Neural-network predictions for possibly hypothetical materials (not first-principles results)

CeScO2I2 [P4mm, tetragonal]
functional: ML-r²SCAN+rVV10 shifted to the HSE06 gap
index of refraction for c-polarized light (589 nm): 2.0

(In2O3)0.527(SnO2)0.336(ZrO2)0.137 glass
functional: ML-r²SCAN with HSE06's shift
remark: a learned potential made the glass; this method failed a lab check
refractive index at 633 nm: 2.11

Sr2Ag3In [Cm, monoclinic]
functional: ML-DFT-r2SCAN
T_D: 171 K

LaAsS4 [I4_1/acd, tetragonal]
functional: ML-r²SCAN+rVV10
dE_g/dP: 12 meV/GPa